1. orthorhombic Ca<sub>2</sub>MgAs<sub>2</sub> [Cmc2<sub>1</sub>, No. 36], point defect C<sub>As</sub>: ML-r2SCAN+rVV10 with HSE06 band edges (remark: further charges may be stable) (-/0) acceptor level above the valence band 0.49 eV
2. hexagonal ordered Sr<sub>0.25</sub>Ca<sub>0.75</sub>S [P6<sub>3</sub>/mmc, No. 194]: ML-r2SCAN+rVV10 elastic shear modulus 40.3 GPa
3. orthorhombic Ba<sub>2</sub>YSbTe<sub>5</sub> [Cmc2<sub>1</sub>, No. 36]: ML-r2SCAN+rVV10 estimated energy gap 0.98 eV
4. monoclinic Zn<sub>22</sub>CuBi<sub>3</sub>Pt<sub>14</sub> [Pm, No. 6]: ML-r2SCAN meta-GGA elastic shear modulus 43.1 GPa
5. alumina/Nb<sub>3</sub>Fe interface: ML-r2SCAN meta-GGA (remark: a learned potential made the glass; this method failed a lab check) effective work function of the metal on the dielectric 3.85 eV
6. Ga<sub>2</sub>O<sub>3</sub>/In<sub>2</sub>O<sub>3</sub>-doped ZnO glass (10.2 mol% Ga<sub>2</sub>O<sub>3</sub> and 3.4 mol% In<sub>2</sub>O<sub>3</sub>): ML-r2SCAN+rVV10 (remark: a learned potential made the glass) E<sub>form</sub> -1.65 eV/atom
7. Nb<sub>4</sub>O<sub>5</sub> (100) contact on SrCaSn (001): ML-r2SCAN+rVV10 with HSE06 band edges (remark: this method failed a lab check) electron barrier height 0.42 eV
8. 1L MoSSe (S side down) in contact with ruthenium aluminide (110): ML-r2SCAN+rVV10 work of adhesion W<sub>adh</sub> for rigid separation 1.64 J m⁻²
9. rhombohedral CdGaAsSe [R3m, No. 160]: ML-r2SCAN meta-GGA elastic shear modulus 28.3 GPa
10. Ti(0001) on Ti-ended PbTiO3(100) (tetragonal perovskite structure): ML-r2SCAN+rVV10 with HSE06 band edges electron barrier height 0.24 eV
11. cubic MoNi<sub>6</sub>Si [Fm-3m, No. 225]: ML-r2SCAN meta-GGA plasma frequency 3.13 eV
12. orthorhombic NaC<sub>4</sub> [Immm, No. 71]: ML-r2SCAN+rVV10 elastic shear modulus 56 GPa
13. germanium (111)–La<sub>2</sub>Sb interface: ML-r2SCAN with HSE06 band edges (remark: this method failed a lab check) electron barrier height 0.42 eV
14. Si<sub>0.87</sub>B<sub>0.13</sub>O<sub>0.97</sub>N<sub>0.65</sub> glass: ML-r2SCAN+rVV10 (remark: a learned potential made the glass) E<sub>form</sub> -2.05 eV/atom
15. Hf<sub>80</sub>N<sub>20</sub> glass (2.456 g/cc): ML-r2SCAN meta-GGA (remark: a learned potential made the glass) total dielectric constant (electronic + ionic) 17.1
16. monoclinic FeNi<sub>3</sub>Zn [C2/m, No. 12], Ni_Fe–Fe_Ni double antisite, charge: 0: ML-r2SCAN meta-GGA formation energy of a close antisite pair -0.02 eV
17. 1L tin monosulfide in contact with zinc (0001): ML-r2SCAN+rVV10 with HSE06 band edges (remark: this method failed a lab check) electron barrier height 0.89 eV
18. orthorhombic HfRh<sub>2</sub> [Pnma, No. 62]: ML-r2SCAN meta-GGA estimated energy gap 0.00 eV
19. tetragonal Y<sub>3</sub>Cu<sub>4</sub>B<sub>4</sub>C<sub>3</sub> [I4/mmm, No. 139], (001) facet: ML-r2SCAN meta-GGA energy of adsorption of CH<sub>3</sub> (r²SCAN meta-GGA) 0.09 eV
20. triclinic Sr<sub>2</sub>ZnGe<sub>3</sub>(PO<sub>4</sub>)<sub>6</sub> [P1, No. 1]: ML-r2SCAN meta-GGA ε<sub>∞</sub> 2.83
21. Pnma YCrO3(100) on Cmc21 Sr2Nb2O7(010): ML-r2SCAN+rVV10 (remark: this method failed a lab check) work of separation W<sub>sep</sub> 1.30 J m⁻²
22. tetragonal Li<sub>2</sub>CuPO<sub>4</sub> [I-4, No. 82]: ML-r2SCAN meta-GGA compression modulus 90 GPa
23. double-layer VPSe<sub>4</sub>: ML-r2SCAN+rVV10 (remark: this method failed a lab check) ideal work of separation 0.268 J m⁻²
24. triclinic Gd<sub>2</sub>Si<sub>2</sub>O<sub>7</sub> (gadolinium pyrosilicate) [P1, No. 1], absolute temperature 300 K: ML-r2SCAN meta-GGA lattice thermal conductivity κ<sub>pure</sub> of isotopically pure material 2.22 W/m-K